Machine-learned estimates follow: all values approximate what the named method would give, and none is a calculation or measurement. Some random noise has been added.

In surrogate DFT-HSE06, the E_b for neutral pair from neutral constituents (energy released on pairing) associated with a complex of a Pt interstitial and a Ti substitutional on Sn in tetragonal tin monoxide is about 1.79 eV.
Note on Fe on Zn's site next to interstitial Ni in zinc-blende ZnSe (F-43m): binding energy of the complex (positive = bound) for neutral defects with surrogate DFT-HSE06 is about 1.7 eV.
The short answer is that the surrogate DFT-HSE06 E$_b$ (neutral defects, positive means attraction) for In on Si's site next to Te on C's site in 3C-SiC (F-43m) is about 2.3 eV.
Note on the Au$_{\mathrm{Ca}}$–Pd$_{\mathrm{i}}$ center in CaF$_2$ (Fm-3m, No. 225): binding energy (positive if they attract) (between neutral defects) with surrogate DFT-HSE06 is about 7.30 eV.
Surrogate DFT-HSE06 predicts the binding energy Eb (> 0 is attractive) for neutral pair from neutral constituents for W at an interstitial site complexed with a Sn dopant on an Al site in θ-Al2O3 to be about 0.3 eV.
Note that the surrogate DFT-HSE06 complex binding energy for neutral pair from neutral constituents (isolated defects minus complex) for a N atom occupying an O lattice site adjacent to the Zr interstitial (N<sub>O</sub>–Zr<sub>i</sub>) in beta-Ga<sub>2</sub>O<sub>3</sub> is 4.04 eV.
Estimated binding energy (neutral pair from neutral constituents, positive means attraction) for the Au–Bi complex (Auᵢ–Bi_O) in C-type yttrium sesquioxide (surrogate DFT-HSE06): 1.44 eV.
Using surrogate DFT-HSE06, we find that the association energy (positive if bound) for neutral pair from neutral constituents for the Ba_Ga-Sn_Ga complex in GaSb is 1.4 eV.
Estimated binding energy (positive if they attract) (between neutral defects) for Si on Ga's site next to interstitial Zr in zinc-blende GaAs (F-43m) (surrogate DFT-HSE06): 0.18 eV.
Modelling Sc(i)-Ag(B) in zinc-blende boron monoarsenide with surrogate DFT-HSE06, one finds that the binding energy (positive if they attract) (between neutral defects) is about 2.41 eV.
The binding energy of the complex (neutral defects, isolated defects minus complex) obtained with surrogate DFT-HSE06 for a complex of O on the Te site and P on the Te site in cubic ZnTe is about 0.32 eV.
Surrogate DFT-HSE06 binding energy of the complex (neutral defects, energy cost of separating the pair) for the Na_{Si}-C_{Si} associate in beta-Si3N4: 1.42 eV.
Surrogate DFT-HSE06 predicts the E$_{b}$ (neutral pair from neutral constituents, positive if bound) for the Ru$_{i}$–Pd$_{i}$ pair in zircon-type HfSiO$_{4}$ to be 0.9 eV.
Surrogate DFT-HSE06 predicts the pairing energy (positive if bound) for neutral pair from neutral constituents for C on O's site next to vanadium on Sn's site in rutile SnO2 (P42/mnm) to be 1.5 eV.
